Surrogate-model predictions

Formula  Functional  Remark  Work of separation [J m⁻²]
Fd-3m ZnGa2O4(100) on P4/nmm PbClF(001)  surrogate r²SCAN+rVV10  -  0.93
fcc Pd(100)/cubic AuZn(100) stack  surrogate r²SCAN+rVV10  -  4.15
Pnma SrSnO3(001) on Pbcn AlTaO4(010)  surrogate r²SCAN+rVV10  -  1.48
Ga(010) on V2C(111) (ζ-Fe2N structure)  surrogate r²SCAN+rVV10  this method has passed no lab check, and failed one on pairs that react  3.06
monoclinic CoGe(100)/tetragonal TiGa3(101) stack  surrogate r²SCAN+rVV10  -  3.13
scheelite-type CaZnF4(101)/trigonal Pr2O2S(01-11) stack  surrogate r²SCAN+rVV10  -  1.11
tetragonal TiSb2(101)/tetragonal Cs2HgO2(001) stack  surrogate r²SCAN+rVV10  this method failed a lab check: work of separation  0.34
F-43m TiPtGe(100) on Pca21 PtGeSe(010)  surrogate r²SCAN+rVV10  -  2.1